{"formula": "Cu host with P solute at T = 900 K", "xc": "ML-DFT (r2SCAN)", "Gibbs free energy of grain boundary segregation [eV]": -0.83}
{"formula": "W host with Pt solute at T = 600 K", "xc": "ML-DFT (r2SCAN)", "Gibbs free energy of grain boundary segregation [eV]": -1.75}
{"formula": "Al host with Ir solute at T = 500 K", "xc": "ML-DFT (r2SCAN)", "Gibbs free energy of grain boundary segregation [eV]": -0.63}
{"formula": "S in Al at 550 K", "xc": "ML-DFT (r2SCAN)", "Gibbs free energy of grain boundary segregation [eV]": -1.06}
{"formula": "Cu host with In solute at T = 500 K", "xc": "ML-DFT (r2SCAN)", "Gibbs free energy of grain boundary segregation [eV]": -0.56}
{"formula": "Pt host with Zr solute at T = 900 K", "xc": "ML-DFT (r2SCAN)", "Gibbs free energy of grain boundary segregation [eV]": -0.14}
{"formula": "Ru host with Sr solute at T = 700 K", "xc": "ML-DFT (r2SCAN)", "Gibbs free energy of grain boundary segregation [eV]": -1.66}
{"formula": "Ti in Ru at 600 K", "xc": "ML-DFT (r2SCAN)", "Gibbs free energy of grain boundary segregation [eV]": -0.28}
{"formula": "Pd host with Sr solute at T = 550 K", "xc": "ML-DFT (r2SCAN)", "Gibbs free energy of grain boundary segregation [eV]": -1.09}
{"formula": "Al host with V solute at T = 450 K", "xc": "ML-DFT (r2SCAN)", "Gibbs free energy of grain boundary segregation [eV]": -0.23}
{"formula": "Ti host with Ni solute at T = 800 K", "xc": "ML-DFT (r2SCAN)", "Gibbs free energy of grain boundary segregation [eV]": -0.63}
{"formula": "Li in Au at 550 K", "xc": "ML-DFT (r2SCAN)", "Gibbs free energy of grain boundary segregation [eV]": -0.08}